the Cu(001)/YF$_{3}$(111) interface was studied in ML-r2SCAN+rVV10 (remark: this method failed a lab check), where its ideal work of separation (W$_{sep}$) equals 0.60 J m⁻².
Within ML-r2SCAN+rVV10, the TiAl(101)/IrSi(011) interface (remark: this method failed a lab check) is found to have an ideal work of separation (W$_{sep}$) of 3.63 J m⁻².
Within ML-r2SCAN+rVV10, the TiN(001)/Cu$_{2}$O(111) interface (remark: this method failed a lab check) is found to have an ideal work of separation (W$_{sep}$) of 1.83 J m⁻².
the Ir(001)/NbN(110) interface was studied in ML-r2SCAN+rVV10 (remark: this method failed a lab check), where its ideal work of separation (W$_{sep}$) equals 4.62 J m⁻².